crystal, space group, case, method, remark, "defect formation energy ΔH_D,q (q = +1, E_F = E_V) [eV]"
barium gallate, "P2_1/m, monoclinic", "O interstitial, under the most favorable growth conditions for the defect", ML-r2SCAN with HSE06 band edges, further charges may be stable, 1.41
InGaAs2, "R3m, rhombohedral", "substitutional Si on the Ga site, under the most favorable growth conditions for the defect", ML-r2SCAN with HSE06 band edges, further charges may be stable, -0.02
GaAlAs2, "P-4m2, tetragonal", "substitutional Si on the Al site, under the most favorable growth conditions for the defect", ML-r2SCAN with HSE06 band edges, further charges may be stable, -0.59
YInMoO6, "I4_1/acd, tetragonal", "Y vacancy defect, under the most favorable growth conditions for the defect", ML-r2SCAN with HSE06 band edges, further charges may be stable, 4.07
Ba5P2O2, Fmmm, "interstitial P, in the growth that favours it most", ML-r2SCAN with HSE06 band edges, further charges may be stable, 0.75
Cs4H6O5, "Fm-3m, cubic", "O interstitial, under the most favorable growth conditions for the defect", ML-r2SCAN with HSE06 band edges, further charges may be stable, 0.48
cubic samarium oxide, -, "O vacancy defect, under the most favorable growth conditions for the defect", ML-r2SCAN with HSE06 band edges, further charges may be stable, -3.39
BeMgSi2As4, "I-4, tetragonal", "substitutional Pd on the As site, under the most favorable growth conditions for the defect", ML-r2SCAN with HSE06 band edges, further charges may be stable, 1.75
calcium sulfate, "Cmcm, orthorhombic", "substitutional N on the O site, under the most favorable growth conditions for the defect", ML-r2SCAN with HSE06 band edges, further charges may be stable, 1.92
MgGa2SiAs4, "I-42m, tetragonal", "substitutional Nd on the Mg site, under the most favorable growth conditions for the defect", ML-r2SCAN with HSE06 band edges, further charges may be stable, 1.41
gallium phosphide, "P6_3mc, hexagonal", "P interstitial, under the most favorable growth conditions for the defect", ML-r2SCAN with HSE06 band edges, further charges may be stable, 2.89
Tl2Zn3Se4, "Ibam, orthorhombic", "Se vacancy defect, under the most favorable growth conditions for the defect", ML-r2SCAN with HSE06 band edges, further charges may be stable, 0.95
BeSnAs2, "I-42d, tetragonal", "substitutional Sb on the Sn site, under the most favorable growth conditions for the defect", ML-r2SCAN with HSE06 band edges, further charges may be stable, 0.21
RbCuZrS3, "Cmcm, orthorhombic", "Cu-on-Zr antisite defect, under the most favorable growth conditions for the defect", ML-r2SCAN+rVV10 with HSE06 band edges, further charges may be stable, 1.99
bismuth sulfide, "Pnma, orthorhombic", "substitutional N on the S site, under the most favorable growth conditions for the defect", ML-r2SCAN+rVV10 with HSE06 band edges, further charges may be stable, 2.32
SrZnF4, "I4_1/a, tetragonal", "H interstitial defect, under the most favorable growth conditions for the defect", ML-r2SCAN with HSE06 band edges, further charges may be stable, -3.20
orthorhombic perovskite calcium hafnium sulfide, -, "substitutional F on the S site, under the most favorable growth conditions for the defect", ML-r2SCAN with HSE06 band edges, further charges may be stable, -0.98
Ge(SeO3)2, "Pa-3, cubic", "substitutional As on the Ge site, under the most favorable growth conditions for the defect", ML-r2SCAN with HSE06 band edges, further charges may be stable, -2.61
Ra2NiSb2Cl2O6, "P-42m, tetragonal", "Cl-on-O antisite defect, under the most favorable growth conditions for the defect", ML-r2SCAN with HSE06 band edges, further charges may be stable, 0.86
Lu2Br5Cl, "I-4m2, tetragonal", "substitutional Te on the Br site, under the most favorable growth conditions for the defect", ML-r2SCAN with HSE06 band edges, further charges may be stable, 0.25
BaGeO3, C2/c, "Al on Ge's site, in the growth that favours it most", ML-r2SCAN with HSE06 band edges, further charges may be stable, 1.26
Mg2Cd2Te3Se, "C2, monoclinic", "substitutional F on the Se site, under the most favorable growth conditions for the defect", ML-r2SCAN+rVV10 with HSE06 band edges, further charges may be stable, 0.27
magnesium indium selenide, "R-3m, rhombohedral", "substitutional As on the Se site, under the most favorable growth conditions for the defect", ML-r2SCAN+rVV10 with HSE06 band edges, further charges may be stable, 0.80
InScP2, Pm, "P on Sc's site, in the growth that favours it most", ML-r2SCAN+rVV10 with HSE06 band edges, further charges may be stable, 1.35
La2MgPdO6, "R-3, rhombohedral", "La vacancy defect, under the most favorable growth conditions for the defect", ML-r2SCAN with HSE06 band edges, further charges may be stable, 4.43
TlCaReO5, "P-1, triclinic", "substitutional N on the O site, under the most favorable growth conditions for the defect", ML-r2SCAN with HSE06 band edges, further charges may be stable, 2.02
Al2SiO5, Pnma, "N on Si's site, in the growth that favours it most", ML-r2SCAN with HSE06 band edges, further charges may be stable, 4.27
Al2GeO4F2, "Pnma, orthorhombic", "substitutional Sm on the Al site, under the most favorable growth conditions for the defect", ML-r2SCAN with HSE06 band edges, further charges may be stable, 1.97
Ga2TeSe2, "I4_1md, tetragonal", "substitutional F on the Se site, under the most favorable growth conditions for the defect", ML-r2SCAN+rVV10 with HSE06 band edges, further charges may be stable, 0.44
LaVO2(SeO3)2, "P2_1/c, monoclinic", "O vacancy defect, under the most favorable growth conditions for the defect", ML-r2SCAN with HSE06 band edges, further charges may be stable, -0.18
Hg3CdS4, "I-42m, tetragonal", "substitutional Ho on the Hg site, under the most favorable growth conditions for the defect", ML-r2SCAN+rVV10 with HSE06 band edges, further charges may be stable, -0.01
SrSe2F10, "C2/c, monoclinic", "F interstitial, under the most favorable growth conditions for the defect", ML-r2SCAN+rVV10 with HSE06 band edges, further charges may be stable, -0.90